formula; space group; case; functional; result
tetragonal Li2[B(OH)4]Cl; P4/nmm; -; ML-r2SCAN shifted to the HSE06 gap; n(E ⊥ c) at 589 nm 1.56
monoclinic Y16TeSe20S3; C2/m; -; ML-r2SCAN+rVV10 shifted to the HSE06 gap; direct absorption onset at α = 1 μm⁻¹ 2.24 eV
cubic Pd3Ag2Se; P4_132; (110) facet; ML-r²SCAN; direction-averaged surface stress (tensile positive) 1.22 N/m
orthorhombic C4H6GaF5; Pmn2_1; -; ML-r2SCAN+rVV10 and HSE06; ionic part of the relative permittivity 1.28
trigonal Mn2AlO6; P-31m; -; ML-r2SCAN+U; ε″ (interband, 0.5 eV) 17.1
CaAl2PH9; Fdd2; -; ML-r²SCAN; hole DOS effective mass 2.33 m_0
rhombohedral Mn2GaAl3O8; R-3m; -; ML-r2SCAN+U; ΔE to next VB (same spin) 0.007 eV
rhombohedral Ca4Zn3Ge; R-3m; -; ML-r²SCAN; ε_1 at 633 nm -5.6